formula & symmetry & functional & interband ε2 (5 eV) \\
\hline
FeCo3Ni2 & P-62m & ML-r2SCAN & 4.99 \\
BaPd6Al6 & Immm & ML-r2SCAN & 6.19 \\
Ba$_2$Zn$_3$Ga$_4$Ge & No. 115 & ML-r2SCAN & 5.72 \\
Co$_2$Ga$_9$ & No. 14 & ML-r2SCAN & 9.3 \\
Ti$_3$As$_2$Pd$_{16}$Au & No. 71 & ML-r2SCAN & 6.41 \\
Zr$_3$Be$_2$Cu$_6$Sn$_3$Au & No. 63 & ML-r2SCAN & 10.1 \\
Y$_3$Mg$_3$CuIn$_2$ & No. 189 & ML-r2SCAN & 6.44 \\
NbCaP & No. 189 & ML-r2SCAN & 7.88 \\
Al$_3$Fe$_2$PdAu$_3$ & No. 156 & ML-r2SCAN & 6.92 \\
Mn$_2$TaCr & No. 71 & ML-r2SCAN & 11.7 \\
Y$_5$Sn$_2$Te$_2$ & No. 64 & ML-r2SCAN & 8.9 \\
zirconium diantimonide (ZrSb$_2$) & No. 129 & ML-r2SCAN & 12.1 \\
Zr6Ni23 & Fm-3m & ML-r2SCAN & 8.20 \\
ZrSrPt$_4$Sn$_2$ & No. 187 & ML-r2SCAN & 8.07 \\
La$_3$Pt$_4$As$_2$ & No. 12 & ML-r2SCAN & 8.49 \\
MnNi12Zn3 & Fd-3m & ML-r2SCAN & 6.16 \\
Ca$_5$La$_5$Y$_4$In$_2$ & No. 8 & ML-r2SCAN & 3.70 \\
Rh$_6$Zn$_5$Ga & No. 65 & ML-r2SCAN & 4.69 \\
Mn$_2$Nb$_2$Pt & No. 139 & ML-r2SCAN & 11.0 \\
Zr5FePt2 & Pbam & ML-r2SCAN & 10.6 \\
Ba$_4$AsSe$_3$ & No. 139 & ML-r2SCAN+rVV10 & 5.17 \\
V$_3$Fe$_2$SiN & No. 166 & ML-r2SCAN & 9.2 \\
Ni$_6$Ge$_3$Sb & No. 38 & ML-r2SCAN & 11.4 \\
Zr$_4$Ta$_{19}$GeC$_{23}$ & No. 194 & ML-r2SCAN & 11.4 \\
Ti$_3$GaFe$_2$Rh$_3$W$_3$ & No. 156 & ML-r2SCAN & 13.4 \\
MgNiRhGa & No. 216 & ML-r2SCAN & 6.60 \\
Hf$_6$Zr$_2$AsN$_7$ & No. 63 & ML-r2SCAN & 5.11 \\
CaCo$_2$Ge$_2$ & No. 129 & ML-r2SCAN & 7.25 \\
TiTa$_3$Nb$_8$ & No. 156 & ML-r2SCAN & 18.0 \\
Al$_4$SiC$_2$ & No. 156 & ML-r2SCAN & 13.2 \\
ZrAgSeS$_2$ & No. 156 & ML-r2SCAN+rVV10 & 7.11 \\
CaNi2Ir3 & P6/mmm & ML-r2SCAN & 5.65 \\